Surrogate-model predictions

polar orthorhombic HfO2, substitutional Cu on the Hf site next to a single P atom replacing O by estimated HSE06 → binding energy of the pair in charge state +4 4.79 eV
diamond-cubic Ge, Te_Ge substitution paired with a missing Ge atom by ML-estimated HSE06 → binding energy (positive if they attract) (Fermi level at mid-gap) 2.21 eV
wurtzite GaN (P63mc), complex of a Sc_Ga substitution and a Ni interstitial by estimated HSE06 → binding energy (Fermi level at mid-gap) 0.25 eV
ZrSiO4 (I41/amd), Al on Si's site next to W on Si's site by surrogate HSE06 → binding energy of the +2 complex 0.11 eV
θ-Al2O3, Hf_Al substitution paired with S in place of one O atom by estimated HSE06 → binding energy (positive if they attract) (Hf_Al(+1) + S_O(+2) → Hf_Al–S_O(+3)) -1.01 eV
monoclinic ZrO2, Mo on Zr's site next to Y on Zr's site by surrogate HSE06 → binding energy evaluated at the host's own trapped hole's level 0.11 eV
zinc-blende GaP, W_Ga substitutional defect immediately neighbouring the La_Ga substitutional defect by ML-estimated HSE06 → binding energy for La_Ga(0) + W_Ga(-1) → La_Ga–W_Ga(-1) 0.18 eV
SiGe, ordered as zinc blende (the real alloy is random), S-on-Si substitution adjacent to Ga on the Si sublattice by ML-HSE06 → binding energy of the +1 complex 0.63 eV